# Properties predicted by machine learning for possibly hypothetical materials (not first-principles results)

[ML-r2SCAN] BaFeZr2N4 (space group Cmcm): max. atomic-sphere spin moment ms = 2.6 μ_B
[ML-r2SCAN+U] YIn2CoMoPb2O11 (space group P-1): max. atomic-sphere spin moment ms = 2.6 μ_B